## Sc3WO6 (space group Ia-3)
ML-r2SCAN+U results
formation energy: -3.34 eV atom⁻¹

## ScRe4Ge2 (space group P42/mnm)
ML-r2SCAN results
formation energy: -0.24 eV atom⁻¹

## U2HfC2 (space group I41/a)
ML-r2SCAN results
formation energy: -0.41 eV atom⁻¹

## Ba2RhAg2 (space group C2/m)
ML-r2SCAN results
formation energy: -0.21 eV atom⁻¹